Estimates, from a fitted model

# ML-estimated Debye characteristic temperature [K]; ML-estimated formation energy [eV/atom]
Co₃NiO₆Zn: 470, -1.41
InTi₇ (space group #65): 370, -0.11
Os₂Co₂O₇: 450, -1.21
V₀.₉₂Ta₀.₀₈: 350, -0.06
Zn₂As₄S: 270, -0.32
InPd₂Sc₂: 270, -0.87
ZrNi₀.₄Pt₀.₆Ge: 360, -0.98
BaP₂Pd₂: 260, -0.87
Pd₂Ni₇Dy₃: 320, -0.48
Cd₂HfSb₂ (space group #164): 190, -0.30
Ce₃Si₄Eu₂Ru₄: 230, -0.75
VCrNaO₄F (space group #33): 510, -2.51
SnMn₂Y: 300, -0.42
Ta₀.₄₉Fe₁.₅₁P (space group #62): 480, -0.59
CsRb3SrMnH8: 210, -0.35
Er₂Te₂O₇: 310, -2.47
AsP₃Ru₂: 570, -0.54
LaSi₂Sb₄Ir: 250, -0.52
LaCu2As2: 280, -0.74
HoGePt: 270, -1.16
VNb₃: 280, -0.03
InSbS: 190, -0.45
Sn₆Cu₆Dy: 280, -0.20
RhNiBa₃O₆: 290, -2.19